Values estimated by a neural network for real and hypothetical materials (not simulated directly):

ML-DFT-r2SCAN run on Y2Au2Zn3 [No. 12] finished: formation energy = -0.63 eV/atom
ML-DFT-PBEsol run on NiRh2Al2 [I4/mmm], (001) surface finished: work function = 4.58 eV
ML-DFT-r2SCAN run on Zr2Ga [No. 140] finished: mean linear thermal expansion at 300 K = 8.6 ppm/K
ML-DFT-r2SCAN run on YAg2Al5 [No. 71] finished: shear modulus = 44.6 GPa